Task: estimate the ML-r²SCAN with HSE06 band edges result for an aluminum interstitial (Al_i) in Na3AlO3 [#217] (remark: further charges may be stable).
Answer: (0/-1) defect level above the top of the valence band 4.85 eV

Q: What does ML-HSE06 give for a gadolinium interstitial (Gd_i) in YGdO3 [#73] (remark: further charges may be stable)?
A: The (0/-1) defect level above the top of the valence band is 5.12 eV.

Task: estimate the ML-DD-RSH-CAM result for a lithium-for-cadmium substitution (Li_Cd) in CdSnAsP [#24] (remark: further charges may be stable).
Answer: (0/-1) defect level above the top of the valence band 0.00 eV

Task: estimate the ML-HSE06 result for an oxygen vacancy defect (v_O) in NiO2N2 [#166] (remark: further charges may be stable).
Answer: (0/-1) defect level above the top of the valence band 2.40 eV

Q: What does ML-DD-RSH-CAM give for a hafnium-for-yttrium substitution (Hf_Y) in YCuS2 [#62] (remark: further charges may be stable)?
A: The (0/-1) defect level above the top of the valence band is 3.07 eV.

Task: estimate the ML-HSE06 result for a phosphorus-on-silicon antisite defect (P_Si) in Ca4SiP4 [#137] (remark: further charges may be stable).
Answer: (0/-1) defect level above the top of the valence band 1.14 eV

Task: estimate the ML-r²SCAN+rVV10 with HSE06 band edges result for an arsenic vacancy defect (v_As) in SnAsSe [#12] (remark: further charges may be stable).
Answer: (0/-1) defect level above the top of the valence band 0.26 eV

Q: What does ML-HSE06 give for a zinc-for-indium substitution (Zn_In) in InAlSb2 [#122] (remark: further charges may be stable)?
A: The (0/-1) defect level above the top of the valence band is 0.01 eV.

Q: What does ML-r²SCAN with HSE06 band edges give for a potassium-for-nitrogen substitution (K_N) in C13H15NO4S [#4] (remark: further charges may be stable)?
A: The (0/-1) defect level above the top of the valence band is 3.90 eV.

Task: estimate the ML-HSE06 result for N on S's site in SrCu2GeS4 [P3221] (remark: further charges may be stable).
Answer: (0/-1) defect level above the top of the valence band 0.58 eV

Q: What does ML-HSE06 give for a carbon-for-arsenic substitution (C_As) in Mg2Si2As3P [#5] (remark: further charges may be stable)?
A: The (0/-1) defect level above the top of the valence band is 0.09 eV.

Q: What does ML-HSE06 give for Mg on Ga's site in Ga2SbAs [I-42d] (remark: further charges may be stable)?
A: The (0/-1) defect level above the top of the valence band is 0.01 eV.

Task: estimate the ML-HSE06 result for an indium vacancy defect (v_In) in InGaN2 [#26] (remark: further charges may be stable).
Answer: (0/-1) defect level above the top of the valence band 1.25 eV

Task: estimate the ML-DD-RSH-CAM result for Sb on Fe's site in BaFe2S4 [I4/m] (remark: further charges may be stable).
Answer: (0/-1) defect level above the top of the valence band 2.38 eV

Task: estimate the ML-HSE06 result for a nitrogen-for-sulfur substitution (N_S) in ZrS3 [#11] (remark: further charges may be stable).
Answer: (0/-1) defect level above the top of the valence band 1.23 eV

Q: What does ML-r²SCAN with HSE06 band edges give for S on F's site in SrYF5 [C2/c] (remark: further charges may be stable)?
A: The (0/-1) defect level above the top of the valence band is 4.47 eV.

Q: What does ML-r²SCAN+rVV10 with HSE06 band edges give for a lithium-for-cadmium substitution (Li_Cd) in AgCd2AlTe4 [#121] (remark: further charges may be stable)?
A: The (0/-1) defect level above the top of the valence band is 0.06 eV.

Q: What does ML-r²SCAN with HSE06 band edges give for a potassium interstitial (K_i) in KYP2O7 [#63] (remark: further charges may be stable)?
A: The (0/-1) defect level above the top of the valence band is 6.14 eV.

Task: estimate the ML-HSE06 result for a neptunium-on-copper antisite defect (Np_Cu) in CuNpSe2 [#14] (remark: further charges may be stable).
Answer: (0/-1) defect level above the top of the valence band 1.48 eV

Q: What does ML-HSE06 give for a nitrogen-for-selenium substitution (N_Se) in ZnSiSe2 [#62] (remark: further charges may be stable)?
A: The (0/-1) defect level above the top of the valence band is 0.16 eV.

Task: estimate the ML-r²SCAN+rVV10 with HSE06 band edges result for a gallium-for-cadmium substitution (Ga_Cd) in BaCdTe2 [#122] (remark: further charges may be stable).
Answer: (0/-1) defect level above the top of the valence band 1.42 eV

Task: estimate the ML-HSE06 result for a beryllium-for-gallium substitution (Be_Ga) in SrGa2S4 [#14] (remark: further charges may be stable).
Answer: (0/-1) defect level above the top of the valence band 0.66 eV

Task: estimate the ML-r²SCAN with HSE06 band edges result for a fluorine interstitial (F_i) in CsBF4 [#62] (remark: further charges may be stable).
Answer: (0/-1) defect level above the top of the valence band 3.47 eV

Q: What does ML-r²SCAN with HSE06 band edges give for a platinum-for-germanium substitution (Pt_Ge) in CuGePS [#160] (remark: further charges may be stable)?
A: The (0/-1) defect level above the top of the valence band is 0.26 eV.